Approximate values from a learned model for possibly hypothetical materials.

- (01-12) HgCd3In2 surface in R-3m: ML-DFT-r2SCAN electron work function 4.0 eV
- (0 0 1) Sc8Se2P3 surface in C2/m: ML-DFT-r2SCAN electron work function 3.5 eV